Estimates from a network trained on simulations for materials that may not exist (not simulated directly)

Calculations on Au_i in yttrium beryllium aluminum oxide YBeAlO4 (space group Pnma, No. 62) with an ML model of the study of a defect (r²SCAN, against HSE06's band edges) (remark: further charges may be stable) yield a defect's formation energy in mid-gap, under the growth that favours it of 5.63 eV.

With ML-r²SCAN with HSE06 band edges, we obtain for O_Se in Ge3Ir2Se3 (space group R-3, No. 148) (in the growth limit that most favours this defect) (remark: further charges may be stable) a formation energy with Fermi level in mid gap of 1.76 eV.

Calculations on P on S's site in LaS2 (space group Pnma) (in the growth that favours it most) with ML-r²SCAN with HSE06 band edges (remark: further charges may be stable) yield a formation energy with Fermi level in mid gap of 1.34 eV.

Calculations on I_Se in indium selenide In6Se7 (space group P21/m, No. 11) (in the growth limit that most favours this defect) with ML-r²SCAN+rVV10 with HSE06 band edges (remark: further charges may be stable) yield a formation energy with Fermi level in mid gap of 0.82 eV.